## CaRh$_{3}$PbGe (P$\bar{6}$m2)
ML-r²SCAN results
position of the lowest plasmon resonance: 12.9 eV

## CaRuSi$_{2}$ (P2$_{1}$/m)
ML-r²SCAN results
position of the lowest plasmon resonance: 17.1 eV

## Ba$_{2}$Pd$_{6}$InSi (R$\bar{3}$m)
ML-r²SCAN results
position of the lowest plasmon resonance: 9.7 eV

## La$_{8}$Fe$_{8}$SnBi$_{3}$ (P4/mbm)
ML-r²SCAN results
position of the lowest plasmon resonance: 12.6 eV

## Ca$_{3}$Sn$_{2}$Pd$_{30}$Pt (Pmmm)
ML-r²SCAN results
position of the lowest plasmon resonance: 9.4 eV

## NbRhLa$_{2}$ (P4/mmm)
ML-r²SCAN results
position of the lowest plasmon resonance: 10.9 eV

## RuAu$_{3}$ (I4/mmm)
ML-r²SCAN results
position of the lowest plasmon resonance: 19.2 eV

## Er3Pt4 (R-3)
ML-r²SCAN results
position of the lowest plasmon resonance: 12.8 eV

## LuNiAl (P-62m)
ML-r²SCAN results
position of the lowest plasmon resonance: 15.5 eV

## Y$_{2}$MgZn$_{9}$Ga$_{9}$Ag$_{9}$Ge$_{4}$ (P$\bar{6}$2m)
ML-r²SCAN results
position of the lowest plasmon resonance: 12.6 eV

## Zr$_{6}$NbAu$_{5}$ (Cmmm)
ML-r²SCAN results
position of the lowest plasmon resonance: 13.3 eV

## Sr$_{2}$Ti$_{3}$Zn (Pmm2)
ML-r²SCAN results
position of the lowest plasmon resonance: 10.7 eV